## MgBeTe₂ [#122], Te vacancy (V_Te), in the growth that favours it most
ML-r2SCAN with HSE06 band edges results
remark: further charges may be stable
E_form (E_F at midgap): 3.0 eV

## InAl₃N₄ [#6], N-on-In antisite defect (N_In), in the growth that favours it most
ML-r2SCAN with HSE06 band edges results
remark: further charges may be stable
E_form (E_F at midgap): 7.0 eV

## Cu2HfO4 [P2/c], Cu on Hf's site, in the growth that favours it most
ML-r2SCAN with HSE06 band edges results
remark: further charges may be stable
E_form (E_F at midgap): 1.4 eV

## Sb₁₅Te₁₈As₅Se₁₂ [#166], As vacancy (V_As), in the growth that favours it most
ML-r2SCAN+rVV10 with HSE06 band edges results
remark: further charges may be stable
E_form (E_F at midgap): 0.3 eV

## YBS3O12 [C2/c], N on O's site, in the growth that favours it most
ML-r2SCAN with HSE06 band edges results
remark: further charges may be stable
E_form (E_F at midgap): 2.8 eV

## Cu₃PSe₂S₂ [#31], In-on-Cu substitution (In_Cu)
an ML model of the study of a defect (r2SCAN, against HSE06's band edges) results
remark: further charges may be stable
E_form (mid-gap Fermi level, growth conditions favoring the defect): 2.4 eV

## PuO₂ (plutonium(IV) oxide) [#61], Pu vacancy (V_Pu), in the growth that favours it most
ML-r2SCAN with HSE06 band edges results
remark: further charges may be stable
E_form (E_F at midgap): 3.7 eV

## BiMgSiS₄ [#126], Bi self-interstitial (Biᵢ), in the growth that favours it most
ML-r2SCAN with HSE06 band edges results
remark: further charges may be stable
E_form (E_F at midgap): 1.9 eV